Estimated by a model fitted to DFT

Q: What does ML-predicted r2SCAN give for the +1 state of the In interstitial in bulk 2H-WS2?
A: The long-range migration barrier is 1.43 eV.

Q: What does ML-predicted r2SCAN give for Mn on the Ga site paired with a Ga vacancy carrying total charge 0 in zinc-blende GaSb?
A: The kinetic barrier to long-range diffusion is 1.39 eV.

Q: What does surrogate HSE06 give for diffusing P interstitials carrying total charge +1 in rutile GeO2?
A: The energy barrier for diffusion (excluding formation) is 1.43 eV.

Q: What does surrogate HSE06 give for mobile interstitial C in charge state +2 in litharge-type SnO?
A: The energy barrier for diffusion (excluding formation) is 1.19 eV.

Q: What does ML-HSE06 give for Cl on Si moving with a neighbouring V_Si [+2] in 4H-SiC?
A: The long-range migration barrier is 6.01 eV.

Q: What does ML-predicted r2SCAN give for Sb_C with a neighbouring V_C with charge +1 in diamond?
A: The migration barrier is 10.75 eV.

Q: What does ML-predicted r2SCAN give for As migration by the interstitial mechanism in Si in Fd-3m (diamond-cubic, charge 0)?
A: The activation energy for migration is 0.3 eV.

Task: estimate the ML-predicted r2SCAN result for Ti migration by the interstitial mechanism in WSe2 in P63/mmc (bulk 2H, charge +2).
Answer: kinetic barrier to long-range diffusion 1.56 eV